ML estimates for possibly hypothetical materials.

ML-GW (G0W0 from r²SCAN) run on orthorhombic Ag2GeOS2 (Cmc21) finished: estimated E_g (direct) = 1.99 eV
ML-r²SCAN+rVV10 run on Li16Hf3ZrTe16 (I-42m) finished: estimated E_g (direct) = 1.94 eV
ML-HSE run on monoclinic FrNaTiO3 (C2/c) finished: estimated E_g (direct) = 5.18 eV
ML-r²SCAN run on LiPrW2O8 (P-1) (remark: 4f levels left out) finished: estimated E_g (direct) = 4.10 eV
ML-HSE run on KRbBa2Hf2Ta2O12 (P-4m2) finished: estimated E_g (direct) = 4.27 eV
ML-r²SCAN run on cubic AlVPb2O6 (I-43m) finished: estimated E_g (direct) = 2.86 eV
ML-r²SCAN run on trigonal LaYGa2O6 (P31m) finished: estimated E_g (direct) = 4.16 eV
ML-r²SCAN run on monoclinic Bi2RuSe5 (C2/m) finished: estimated E_g (direct) = 0.43 eV
ML-r²SCAN+rVV10 run on orthorhombic Rb2AuVS4 (Fddd) finished: estimated E_g (direct) = 1.31 eV
ML-HSE run on monoclinic Zn6GaHfTiO4N5 (Cc) finished: estimated E_g (direct) = 2.94 eV
ML-HSE run on monoclinic ZnWF3 (Pc) finished: estimated E_g (direct) = 1.46 eV
ML-HSE run on triclinic TlPuHCl6 (P1) finished: estimated E_g (direct) = 2.33 eV
ML-HSE run on Mg2TiTeO6 (R3) finished: estimated E_g (direct) = 3.46 eV
ML-r²SCAN+U run on RbTlAlBr6 (P-31c) finished: estimated E_g (direct) = 1.01 eV
ML-r²SCAN run on monoclinic Cs3TiOF5 (P21/c) finished: estimated E_g (direct) = 4.94 eV
ML-HSE run on triclinic Ag2Zn(NO3)4 (P-1) finished: estimated E_g (direct) = 4.29 eV
ML-r²SCAN run on RbKPbO3 (C2/c) finished: estimated E_g (direct) = 1.79 eV
ML-r²SCAN+rVV10 run on cubic Ba3Sr9Bi4I12 (Pm-3n) finished: estimated E_g (direct) = 1.49 eV
ML-HSE run on trigonal Rb2ZrCl3F3 (P-3) finished: estimated E_g (direct) = 5.96 eV
ML-r²SCAN run on rhombohedral TlBi3O6 (R-3) finished: estimated E_g (direct) = 2.25 eV
ML-HSE run on triclinic Ca2Bi2SeCl2O6 (P1) finished: estimated E_g (direct) = 4.37 eV
ML-r²SCAN+rVV10 run on monoclinic RbY2InSe4 (P2/m) finished: estimated E_g (direct) = 1.44 eV
ML-HSE run on rhombohedral Cs4BiO6 (R-3c) finished: estimated E_g (direct) = 1.79 eV
ML-r²SCAN run on La2InAg2BiSe7 (Pnma) finished: estimated E_g (direct) = 1.22 eV
ML-r²SCAN+U run on monoclinic LaCo2F7 (P21) finished: estimated E_g (direct) = 3.94 eV
ML-r²SCAN run on triclinic Zn3CrN4 (P1) finished: estimated E_g (direct) = 1.24 eV
ML-r²SCAN+rVV10 run on CsRb4F5 (Immm) finished: estimated E_g (direct) = 6.25 eV
ML-r²SCAN run on tetragonal SrCaZn6O8 (P42/mnm) finished: estimated E_g (direct) = 1.61 eV
ML-HSE run on monoclinic Na3Sr(CO3)(NbO4) (P21) finished: estimated E_g (direct) = 5.44 eV
ML-r²SCANh run on monoclinic NaCa2ReO6 (P21/c) finished: estimated E_g (direct) = 3.54 eV
ML-HSE run on orthorhombic MnAg2HfF8 (Pmmm) finished: estimated E_g (direct) = 3.99 eV
ML-HSE run on monoclinic MgMo8Pd7F47 (C2/m) finished: estimated E_g (direct) = 1.29 eV